Machine-learning estimates, not calculations

| Crystal | Method | Remark | Result |
|---|---|---|---|
| P63/mmc Ta2AlC(0001) on P21/c Pt5Se4(001) | ML-predicted r²SCAN+rVV10 | - | separation work 3.12 J m⁻² |
| hexagonal MgB₂(101̄1)/orthorhombic PtGe₂(110) | ML-predicted r²SCAN+rVV10 | - | separation work 2.31 J m⁻² |
| cubic NdCd(100)/cubic Li(100) | ML-predicted r²SCAN+rVV10 | - | separation work 1.41 J m⁻² |
| Os(0001) coating on tugarinovite-structured MoO₂(010) | ML-predicted r²SCAN+rVV10 | this method has passed no lab check, and failed one on pairs that react | ideal work of separation (W_sep) 2.1 J m⁻² |
| orthorhombic CaBr₂(110)/monoclinic LaTaO₄(001) | ML-predicted r²SCAN+rVV10 | - | separation work 0.6 J m⁻² |
| hexagonal Hf₅Ge₃(101̄0)/cubic Ge(110) | ML-predicted r²SCAN+rVV10 | this method failed a lab check: work of separation | separation work 3.05 J m⁻² |
| cubic HfIr₃(110)/cubic BP(110) | ML-predicted r²SCAN+rVV10 | this method failed a lab check: work of separation | separation work 4.01 J m⁻² |
| trigonal Ni₂In₃(101̄0)/trigonal HfTe₂(0001) | ML-predicted r²SCAN+rVV10 | - | separation work 0.85 J m⁻² |